# Values estimated by a neural network (not calculations)

* Mn (I-43m), dilute limit of Ni doping: ML-r2SCAN meta-GGA solution enthalpy referenced to the pure solute element -0.53 eV
* LiN6 (P6/mmm): ML-r2SCAN+rVV10 bulk modulus B 30.1 GPa
* As4 Ga2 Mg1 Sn1 (C2): ML-r2SCANh estimated VBM–CBM gap 1.35 eV
* Ho2 Np3 Se6 (C2/m): ML-r2SCAN meta-GGA resistivity ρ at 300 K 56 micro-ohm cm
* Se2 Sn3 Te1 (P2<sub>1</sub>/c), selenium vacancy (V<sub>Se</sub>) diffusion, ion charge: -2, path: the easiest: ML-r2SCAN+rVV10 on a learned potential's paths diffusion barrier 0.89 eV
* Mn1 Ru1 Zr1 (P-62m): ML-r2SCAN meta-GGA bulk modulus B 151 GPa
* In1 Ir1 Mg2 (P6<sub>3</sub>/mmc), (11-21) facet: ML-r2SCAN meta-GGA workfunction 3.84 eV
* GaAlO3 (Pna21), (010) surface: ML-r2SCAN+rVV10 ionization potential 7.38 eV
* Ca3 Cr1 O9 Sr1 Zn3 (Pnma): ML-r2SCAN meta-GGA average linear thermal expansion coefficient at 300 K 10.9 10⁻⁶/K
* Cr1 O1 (Cccm): ML-r2SCAN+U bulk modulus B 130 GPa
* Ba3SrSi4Pd4 (P213): ML-r2SCAN meta-GGA shear modulus G 22.8 GPa
* Al1 Co1 Ru1 Ta1 (F-43m): ML-r2SCAN, quasi-harmonic to first order mean linear thermal expansion coefficient at 300 K from r2SCAN 6.8 10⁻⁶/K
* Au1 Na1 O2 (P2<sub>1</sub>/c), oxygen self-interstitial (O<sub>i</sub>), in the growth limit that most favours this defect: ML-r2SCAN with HSE06 band edges (remark: further charges may be stable) defect formation energy at mid-gap 1.97 eV
* amorphous Si51Y25Al24 oxynitride with 24% N: ML-r2SCAN meta-GGA (remark: a learned potential made the glass) estimated electronic gap counting tail states 3.67 eV
* Ag1 Cu2 Pt8 (C2/m): ML-r2SCAN meta-GGA formation energy from the elements -0.07 eV atom⁻¹
* a-Ge<sub>35</sub>Se<sub>32</sub>Si<sub>33</sub>: ML-r2SCAN+rVV10 (remark: a learned potential made the glass) density 4.08 g/cm³
* I4/mmm CaO2(001) on Fd-3m Ge(110): ML-r2SCAN+rVV10 with HSE06 band edges valence band offset of CaO<sub>2</sub> with respect to Ge -1.56 eV
* GdYO3 (Pmm2): ML-r2SCAN meta-GGA r2SCAN-calculated ε<sub>inf</sub> 3.99
* Mg6Cu2Bi (Fm-3m): ML-r2SCAN meta-GGA resistivity ρ at 300 K 18.6 micro-ohm cm
* a-Al<sub>0.66</sub>Si<sub>0.34</sub>O<sub>1.67</sub>: ML-r2SCAN with HSE06's shift (remark: a learned potential made the glass; this method failed a lab check) estimated Tauc bandgap E<sub>g</sub> 6.01 eV
* Si (001) contacted by W<sub>5</sub>Si<sub>3</sub>, with interfacial Be: ML-r2SCAN meta-GGA interface energy 1.45 J m-2
* Sm3GaO6 (P-1): ML-HSE06 hybrid DFT optical permittivity ε<sub>opt</sub> 3.69
* a-As<sub>57</sub>Ge<sub>5</sub>Se<sub>18</sub>Te<sub>20</sub>: ML-r2SCAN+D3 (remark: a learned potential made the glass) E<sub>form</sub> 0.08 eV atom⁻¹
* GaS (P63/mmc), N on S's site: ML-HSE06 hybrid DFT (remark: further charges may be stable) (-/0) defect level above the top of the valence band 0.56 eV
* low-temperature argyrodite Ag<sub>9</sub>GaSe<sub>6</sub>: ML-r2SCAN meta-GGA estimated VBM–CBM gap 0.32 eV
* BaAl12SiNi4Ag2 (P-6m2): ML-r2SCAN meta-GGA bulk modulus B 100 GPa
* Co (10-10) contact to GeSe monolayer: ML-r2SCAN+rVV10 with HSE06 band edges (remark: this method failed a lab check) Schottky barrier height for electrons 0.82 eV
* Bi5 Li2 Na2 Te2 Y5 (Imm2), neutral lithium-site vacancy (V<sub>Li</sub>), Li-rich: ML-r2SCAN meta-GGA formation energy 1.19 eV
* (001) C9H7AgN2 surface (P21): ML-r2SCAN+rVV10 ionization potential 5.21 eV
* amorphous Zr67B21Sc12: ML-r2SCAN meta-GGA (remark: a learned potential made the glass) E<sub>form</sub> -0.08 eV atom⁻¹
* Cr2 O9 W1 Zn3 (P6<sub>3</sub>/mmc), (11-20) facet: ML-r2SCAN meta-GGA ionization potential 5.68 eV
* Au (111) on top of rock salt-structured CaO (110): ML-r2SCAN+rVV10 with HSE06 band edges Schottky barrier height for electrons 2.85 eV